Surrogate-model predictions

compound	symmetry	case	method	remark	result
2H-WSe2	-	complex formed by W-site In and W-site Be (In(W)–Be(W))	estimated HSE	shallow levels aren't counted	transition level above valence band (-2/-3) 1.33 eV
bulk 2H-WS2	P6_3/mmc	Be(i) migration, doubly positive	estimated r²SCAN	-	migration barrier 0.62 eV
HfO2	Pca21	Cr migration by the interstitial mechanism, polar orthorhombic, charge +6	ML-estimated HSE	-	migration barrier 2.51 eV
anatase TiO2	I4_1/amd	vacancy-mediated Ca diffusion on the Ti sublattice, net charge -6	ML-r²SCAN	-	migration barrier 2.13 eV
cubic Sc2O3	Ia-3	Ba on Sc's site next to Y on Sc's site	ML-HSE	-	binding energy (positive if they attract) (Ba_Sc(-1) + Y_Sc(0) → Ba_Sc–Y_Sc(-1)) 0.07 eV
cubic CeO2	-	complex formed by Ce-site La and O-site I (La(Ce)–I(O))	ML-HSE	shallow levels aren't counted	transition level above valence band (0/-2) 3.34 eV
CaF2	Fm-3m	N on F's site next to Sn on Ca's site	ML-HSE	-	binding energy (positive if they attract) (N_F(-2) + Sn_Ca(-2) → N_F–Sn_Ca(-4)) -0.59 eV
ZnSe	F-43m	F migration by the vacancy mechanism, zinc-blende, on Se's site, paired with a vacancy of Se, charge +3	ML-estimated HSE	-	migration barrier 1.62 eV
CoSi2	Fm-3m	Ru migration by the vacancy mechanism, fluorite-type, on Si's site, paired with a vacancy of Si	ML-predicted r²SCAN	-	migration barrier 2.02 eV
cubic Y2O3	Ia-3	complex formed by an Y-site vacancy and O-site C (V(Y)–C(O))	ML-predicted HSE	shallow levels aren't counted	transition level below conduction band (-4/-5) 0.73 eV
zinc-blende InP	F-43m	complex formed by the C interstitial and P-site O (C(i)–O(P))	ML-predicted HSE	-	binding energy (positive if they attract) (Fermi level at the conduction band's bottom) 1.63 eV
B4 ZnO	-	complex formed by Zn-site Fe and O-site F (Fe(Zn)–F(O))	surrogate HSE	-	binding energy (positive if they attract) (F_O(+1) + Fe_Zn(+1) → F_O–Fe_Zn(+2)) -0.69 eV
CuAu-I ordered In0.5Ga0.5As	P-4m2	complex formed by the Be interstitial and In-site Nb (Be(i)–Nb(In)), alloy in an ordered configuration	ML-estimated HSE	-	binding energy (positive if they attract) (Nb_In(0) + Be_i(+2) + 2 e⁻ → Nb_In–Be_i(0)) 0.43 eV
4H-SiC	-	complex formed by the Fe interstitial and antisite Si on the C sublattice (Fe(i)–Si(C))	ML-HSE	shallow levels aren't counted	transition level above valence band (+2/+1) 0.99 eV
zinc-blende AlAs	-	complex formed by the Cr interstitial and Al-site Ag (Cr(i)–Ag(Al))	ML-HSE	-	binding energy (positive if they attract) (Ag_Al(-1) + Cr_i(+1) → Ag_Al–Cr_i(0)) 1.31 eV
diamond cubic Si	Fd-3m	complex formed by the Na interstitial and a substitutional S dopant (Na(i)–S(Si))	ML-predicted HSE	-	binding energy (positive if they attract) (S_Si(0) + Na_i(+1) + e⁻ → S_Si–Na_i(0)) 0.78 eV
cubic diamond (C)	-	complex formed by the Li interstitial and the Cl interstitial (Li(i)–Cl(i))	ML-HSE	-	binding energy (positive if they attract) (Cl_i(-1) + Li_i(0) → Cl_i–Li_i(-1)) 2.44 eV
wurtzite GaN	-	complex formed by interstitial Ga and Ga-site Mo (Ga(i)–Mo(Ga))	ML-predicted HSE	-	binding energy (positive if they attract) (Mo_Ga(+1) + Ga_i(+3) → Mo_Ga–Ga_i(+4)) -0.55 eV
Cu2O	Pn-3m	Cl on O's site next to interstitial Co	estimated HSE	-	binding energy (positive if they attract) (Fermi level at mid-gap) 0.2 eV
Si2N2O	Cmc2_1	complex formed by Si-site Zn and O-site As (Zn(Si)–As(O))	estimated HSE	shallow levels aren't counted	transition level above valence band (-2/-3) 4.46 eV
LiTaO3	R3c	S migration by the vacancy mechanism, rhombohedral, on O's site, paired with a vacancy of O, charge 0	ML-estimated HSE	-	migration barrier 3.59 eV
ordered ferroelectric Hf0.5Zr0.5O2	Pc	Cr(i) migration, triply positive	ML-estimated HSE	-	migration barrier 2.45 eV
α-quartz SiO2	P3221	C on Si's site next to Re on Si's site	ML-HSE	-	binding energy (positive if they attract) (Fermi level at mid-gap) 0.74 eV
InGaZnO4	P2/m	Al on In's site next to Zn on Ga's site, an ordered alloy	estimated HSE	shallow levels aren't counted	transition level above valence band (+1/0) 0.17 eV